A fitted model's guesses (not first-principles results).

ML-r2SCAN meta-GGA run on amorphous Si67Ta25La8 oxynitride with 38% N (remark: a learned potential made the glass) finished: formation energy per atom (ΔEf) = -2.18 eV atom⁻¹
ML-r2SCAN meta-GGA run on non-crystalline Si26.1Al10.2O56.1N7.6 (remark: a learned potential made the glass) finished: formation energy per atom (ΔEf) = -2.69 eV atom⁻¹
ML-r2SCAN meta-GGA run on amorphous Si47Sr27La26 oxide (remark: a learned potential made the glass) finished: formation energy per atom (ΔEf) = -3.30 eV atom⁻¹
ML-r2SCAN+D3 run on non-crystalline Te-Ge-Si (34 at.% Ge and 16 at.% Si, balance Te) (remark: a learned potential made the glass) finished: formation energy per atom (ΔEf) = 0.08 eV atom⁻¹